Machine-learning estimates, not calculations

Crystal, Theory, Remark, Result
P63/mmc La(0001) on Pm-3m Ca3SnO(110), ML-r2SCAN+rVV10, this method failed a lab check: work of separation, ideal work of separation (W_sep) 1.05 J/m²
P63/mcm Hf5Ge3(10-10) on Fm-3m Al(110), ML-r2SCAN+rVV10, -, ideal work of separation (W_sep) 3.27 J/m²
P2₁/c MoO₂ (101̄)/Pmmn Cu₃Sn (100), ML-r2SCAN+rVV10, -, ideal work of separation (W_sep) 1.13 J/m²
Pnma YF3(010) on Fm-3m SrTe(100), ML-r2SCAN+rVV10, -, ideal work of separation (W_sep) 0.5 J/m²
P6̄m2 LiPd (101̄0)/P4₂/mnm GeO₂ (100), ML-r2SCAN+rVV10, this method failed a lab check: work of separation, ideal work of separation (W_sep) 1.16 J/m²
C2/m TaSb₂ (101̄)/Fm3̄m LaN (100), ML-r2SCAN+rVV10, this method failed a lab check: work of separation, ideal work of separation (W_sep) 0.99 J/m²
P3₁21 BaZnO₂ (101̄2)/P4₂/ncm AuBr (001), ML-r2SCAN+rVV10, -, ideal work of separation (W_sep) 0.38 J/m²
R-3m LiPb(10-11) on P4/mbm YB4(001), ML-r2SCAN+rVV10, -, ideal work of separation (W_sep) 2.98 J/m²
Fm3̄m Th (110)/Fm3̄m AcH₂ (110), ML-r2SCAN+rVV10, -, ideal work of separation (W_sep) 1.46 J/m²
I4mm Pb2ZrTiO6(110) [perovskite (100)] on Pm-3m SrTiO3(110), ML-r2SCAN+rVV10, -, ideal work of separation (W_sep) 1.24 J/m²
Pnma Ni₂Ge (101)/P6̄m2 NbN (101̄1), ML-r2SCAN+rVV10, -, ideal work of separation (W_sep) 3.55 J/m²
P6₃/mcm Zr₅Si₃ (101̄0)/Fm3̄m RbCl (110), ML-r2SCAN+rVV10, this method failed a lab check: work of separation, ideal work of separation (W_sep) 0.73 J/m²
Pm3̄m TbZn (110)/Pnma GdAlO₃ (110), ML-r2SCAN+rVV10, this method failed a lab check: work of separation, ideal work of separation (W_sep) 1.68 J/m²
Fm3̄m NbN (100)/Ccce AuSn₄ (010), ML-r2SCAN+rVV10, -, ideal work of separation (W_sep) 1.04 J/m²
I4/mmm TiAl₃ (001)/P6₃/mmc Ta₂AlC (0001), ML-r2SCAN+rVV10, -, ideal work of separation (W_sep) 4.88 J/m²
I4̄2d ZnGeP₂ (101)/Fm3̄m LiBr (110), ML-r2SCAN+rVV10, -, ideal work of separation (W_sep) 0.43 J/m²
Im3̄m Nb (111)/Fm3̄m Al (110), ML-r2SCAN+rVV10, -, ideal work of separation (W_sep) 4.32 J/m²
P6₃/mmc Zr (0001)/I4/mmm K₂MgH₄ (001), ML-r2SCAN+rVV10, this method failed a lab check: work of separation, ideal work of separation (W_sep) 0.65 J/m²
Fm3̄m Co (111)/F4̄3m CdTe (110), ML-r2SCAN+rVV10, this method failed a lab check: work of separation, ideal work of separation (W_sep) 1.28 J/m²
Pnma Co2Si(001) on P6/mmm SrAg5(10-10), ML-r2SCAN+rVV10, -, ideal work of separation (W_sep) 2.14 J/m²
P6̄m2 TaN (101̄0)/P4₂/mnm TiO₂ (110), ML-r2SCAN+rVV10, this method failed a lab check: work of separation, ideal work of separation (W_sep) 1.2 J/m²
P4/mmm CoPt (001)/I4/mmm Pr₂O₂Te (101), ML-r2SCAN+rVV10, this method failed a lab check: work of separation, ideal work of separation (W_sep) 1.71 J/m²
Pnma Cr₃C₂ (001)/Fm3̄m Pt (100), ML-r2SCAN+rVV10, -, ideal work of separation (W_sep) 5.64 J/m²
P4/mmm PdHg (110)/Fmmm Cs₂P₃ (111), ML-r2SCAN+rVV10, this method failed a lab check: work of separation, ideal work of separation (W_sep) 0.63 J/m²
P6₃/mmc Zr₂InN (0001)/R3̄ Ba₂BiSbO₆ (112̄0), ML-r2SCAN+rVV10, this method failed a lab check: work of separation, ideal work of separation (W_sep) 3.84 J/m²
interface between Sr (001) and SiC (110) (zinc blende type), ML-r2SCAN+rVV10, this method failed its lab check, separation work 1.92 J/m²
P63/mmc C(0001) on Pnnm OsAs2(010), ML-r2SCAN+rVV10, this method failed a lab check: work of separation, ideal work of separation (W_sep) 0.38 J/m²
Fm3̄m HfN (100)/Pm3̄m AuZn (100), ML-r2SCAN+rVV10, -, ideal work of separation (W_sep) 2.43 J/m²
P4/mmm FePt(101) on R-3m KErS2(0001), ML-r2SCAN+rVV10, this method failed a lab check: work of separation, ideal work of separation (W_sep) 0.41 J/m²
I4/mmm K₂MgH₄ (001)/F4̄3m VFeSb (100), ML-r2SCAN+rVV10, -, ideal work of separation (W_sep) 1.12 J/m²
I4/mcm CuAl₂ (110)/R3̄m RbHoSe₂ (101̄4), ML-r2SCAN+rVV10, this method failed a lab check: work of separation, ideal work of separation (W_sep) 0.87 J/m²
I4/mmm La₂BiO₂ (101)/R3̄m Bi₃Se₄ (0001), ML-r2SCAN+rVV10, -, ideal work of separation (W_sep) 0.99 J/m²